| Crystal | Space group | Case | Functional | Remark | Result |
|---|---|---|---|---|---|
| Ni (111)–ML SnO interface | - | - | ML-r2SCAN+rVV10 with HSE06 band edges | this method failed a lab check | n-type Schottky barrier height 1.67 eV |
| monolayer GeSe on Ti(0001) | - | - | ML-r2SCAN+rVV10 with HSE06 band edges | this method failed a lab check | n-type Schottky barrier height 1.15 eV |
| β-Al1.25In0.5Ga0.25O3/β-(InxGa1−x)2O3 (x = 0.125), pseudomorphic on β-Al0.75Ga1.25O3(010) | - | - | an ML model of a dielectric-dependent hybrid + SOC | this method failed a lab check | Ec(β-In0.25Ga1.75O3) - Ec(β-Al1.25In0.5Ga0.25O3) -0.62 eV |
| WNbCN | Pmm2, no. 25 | (100) slab | ML-r2SCAN meta-GGA | - | work function φ 4.54 eV |
| MgGa2Se2 | R-3m | - | ML-GW (G₀W₀@r2SCAN) | - | predicted VBM–CBM gap 1.20 eV |
| Pt (001) on a SnO2 (110) substrate | - | - | ML-r2SCAN+rVV10 with HSE06 band edges | - | n-type Schottky barrier height 0.23 eV |
| CoV2Sc2SbO12 | P42nm, no. 102 | at 300 K | ML-r2SCAN+U | - | monoisotopic lattice thermal conductivity 4.6 W/(m K) |
| β-Al1.25In0.5Ga0.25O3/β-Al1.5In0.25Ga0.25O3, pseudomorphic on β-Al0.25In0.5Ga1.25O3(010) | - | - | an ML model of a dielectric-dependent hybrid + SOC | this method failed a lab check | Ev(β-Al1.25In0.5Ga0.25O3) - Ev(β-Al1.5In0.25Ga0.25O3) 0.03 eV |